Task: estimate the ML-r²SCAN+rVV10 with HSE06 band edges result for a NaCl-type KI(110)/hexagonal CdS(101̄0) junction, coincidence cell 2.
Answer: valence offset (film less substrate) -0.48 eV

Task: estimate the ML-r²SCAN+rVV10 with HSE06 band edges result for a monoclinic YNbO₄(221̄)/post-perovskite CaPtO₃(001) junction.
Answer: valence offset (film less substrate) -1.24 eV

Q: What does ML-r²SCAN+rVV10 with HSE06 band edges give for R-3m RbTmS2(10-14) on Cm ScAl3N4(010) [wurtzite (11-20)] (remark: 4f levels left out)?
A: The valence offset (film less substrate) is 0.37 eV.

Q: What does ML-r²SCAN+rVV10 with HSE06 band edges give for a cubic AlP(111)B/hexagonal CaIn₂P₂(0001) junction, coincidence cell 2?
A: The valence offset (film less substrate) is -1.38 eV.

Q: What does ML-r²SCAN+rVV10 with HSE06 band edges give for an orthorhombic ZnGeN₂(100)/cubic Ge(111) junction?
A: The valence offset (film less substrate) is -1.94 eV.

Task: estimate the ML-r²SCAN+rVV10 with HSE06 band edges result for a tetragonal BaCu₂O₂(001)/tetragonal LaOBr(001) junction.
Answer: valence offset (film less substrate) 3.56 eV

Task: estimate the ML-r²SCAN+rVV10 with HSE06 band edges result for a TiO₂(110) [P4₂/mnm]/rhombohedral MgTiO₃(0001) junction.
Answer: valence offset (film less substrate) -0.98 eV

Task: estimate the ML-r²SCAN+rVV10 with HSE06 band edges result for a pyrochlore Gd₂Ti₂O₇(110)/tetragonal BaZrN₂(001) junction (remark: 4f levels left out).
Answer: valence offset (film less substrate) -2.74 eV

Task: estimate the ML-r²SCAN+rVV10 with HSE06 band edges result for a tetragonal In₂S₃(001)/hexagonal ZnS(101̄0) [4H polytype] junction.
Answer: valence offset (film less substrate) -0.26 eV

Task: estimate the ML-r²SCAN+rVV10 with HSE06 band edges result for a rhombohedral RbTbSe₂(0001)/cubic InP(110) junction (remark: 4f levels left out).
Answer: valence offset (film less substrate) 1.53 eV

Task: estimate the ML-r²SCAN+rVV10 with HSE06 band edges result for an α-CaF₂(111)/tetragonal RbN₃(100) junction.
Answer: valence offset (film less substrate) -3.25 eV

Task: estimate the ML-r²SCAN+rVV10 with HSE06 band edges result for I4mm Pb2ZrTiO6(110) [perovskite (100)] on R-3 BaSnF6(11-20).
Answer: valence offset (film less substrate) 4.93 eV